Sr5Ca5Sn2Ge2P12 [P21/c] / ML-r²SCAN / formation energy: -1.0 eV/atom
RuSb2Te [P21/c] / ML-r²SCAN / mean linear thermal expansion at 300 K: 7 ppm/K
amorphous Si0.46La0.23B0.17Ge0.14O1.8 / ML-r²SCAN+rVV10 (remark: a learned potential made the glass) / formation energy: -2.9 eV/atom
amorphous Nb0.77Si0.16Hf0.07O2.385 / ML-r²SCAN+rVV10 (remark: a learned potential made the glass) / Young's modulus: 66 GPa